Surrogate-model predictions

ferroelectric orthorhombic HfO2, Mg(Hf)–Cd(Hf) complex by ML-DFT-HSE06 => pairing energy (Fermi energy at mid-gap, energy released on pairing) -0.53 eV
4H-SiC (P6_3mc), O(i)–Se(C) complex by estimated DFT-HSE06 => pairing energy ((Se(C)–O(i))²⁺ formed from Se(C)²⁺ + O(i)⁰, energy released on pairing) -0.03 eV
2H-WS2, Mo(W)–In(W) complex by ML-estimated DFT-HSE06 => pairing energy (neutral defects, energy released on pairing) -0.15 eV
monoclinic ZrO2 (P2_1/c), vanadium interstitial complexed with Cd replacing Zr by ML-predicted DFT-HSE06 => pairing energy (Fermi energy at the conduction band edge, energy released on pairing) 0.11 eV